A machine-learned model estimated all of the following values to approximate the stated functional; they are not calculations or measurements. Some random noise has been added.

Checked the estimated r2SCAN segregation energy per atom (most stable interface position minus a position inside the semiconductor) for interstitial O placed at the Cd-on-SiGe(110) interface (remark: an idealized interface) and got -1.4 eV.
The value we adopt for the estimated r2SCAN minimum segregation energy (interface minus semiconductor interior, at the most favourable site) of substitutional Se at the interface between Sr and Ge(111) (remark: an idealized interface) is about -1.9 eV.
Question: For a single Sc interstitial at the junction of MoIr3 and SiGe(001) (remark: an idealized interface), what is the interfacial dopant segregation energy in estimated r2SCAN? Answer: -3.4 eV.
The value we adopt for the estimated r2SCAN segregation energy (best interface site versus semiconductor bulk, negative values favour pile-up) of Gd on SiGe(001) with a single Bi atom replacing Si at the interface (remark: an idealized interface) is -2.3 eV.
Here the segregation energy (best interface site versus semiconductor bulk, negative values favour pile-up) for the Mo_i defect sitting between the TiPt3 film and the Si(001) surface (remark: an idealized interface) is given by estimated r2SCAN as about -1.2 eV.
For a system consisting of the N-on-Si substitution at the interface between Tl and SiGe(001) (remark: an idealized interface), the estimated r2SCAN segregation energy (energy change on moving the dopant from inside the semiconductor to its most stable interface site) is about -1.4 eV.
Within estimated r2SCAN, the segregation energy (negative when the best interface site is more stable than a site inside the semiconductor) for Al on Si(110) with interstitial W at the interface (remark: an idealized interface) comes to about -3.5 eV.
Our estimated r2SCAN estimate of the interfacial dopant segregation energy for the Hf_i defect at the junction of Zr5Pb3 (relaxed from COD 1522609) and Si(001) (remark: an idealized interface) is about -2.8 eV.
Based on estimated r2SCAN, the dopant segregation energy (best interface site relative to the semiconductor interior, negative if the interface is preferred) for a single F interstitial at an interface site in the amorphous Y2O3/SiGe(001) stack (remark: an idealized interface; a learned potential made the glass) is estimated at -2.4 eV.
The bulk-to-interface transfer energy (dopant energy at the best interface site minus that in the semiconductor) for an interstitial vanadium atom located at the SiGe(001)/Mg (hcp) boundary (remark: an idealized interface), according to estimated r2SCAN, is -2.1 eV.
If estimated r2SCAN is used for the Ni interstitial at the interface of TaSn2 on Si(001) (remark: an idealized interface), the resulting best-site segregation energy is -1.5 eV.
Turning to Zr3Cu4Si2 on Si(110) with Al at a site normally held by Si at the interface (remark: an idealized interface), the estimated r2SCAN minimum segregation energy (interface minus semiconductor interior, at the most favourable site) amounts to about -1.43 eV.
If you need the bulk-to-interface transfer energy (dopant energy at the best interface site minus that in the semiconductor) for an extra Sc atom between lattice sites sitting between the TiPt3 film and the Ge(001) surface (remark: an idealized interface), estimated r2SCAN gives -2.82 eV.
The entry for an interstitial Pd atom at the interface that SiGe(001) forms with ScPt (relaxed from COD 1523662) (remark: an idealized interface) records the estimated r2SCAN dopant segregation energy (best interface site relative to the semiconductor interior, negative if the interface is preferred) as -1.34 eV.
With the estimated r2SCAN functional, the interface segregation energy (referenced to the dopant inside the semiconductor, negative if the best interface site attracts it) for an extra Ni atom between lattice sites at an interface site in the Sr5Ge3 (relaxed from COD 8101451)/Si(110) stack (remark: an idealized interface) works out to -1.38 eV.
Method: estimated r2SCAN; property: dopant segregation energy (positive if the dopant prefers the semiconductor interior to every interface site); structure: an extra Cl atom between lattice sites where RhSi meets SiGe(001) (remark: an idealized interface); value: about -2.5 eV.
In this work, the minimum segregation energy (interface minus semiconductor interior, at the most favourable site) for substitutional P at the amorphous Hf0.5Zr0.5O1.45N0.36/Si(001) interface (remark: an idealized interface; a learned potential made the glass) at the estimated r2SCAN level is -1.2 eV.
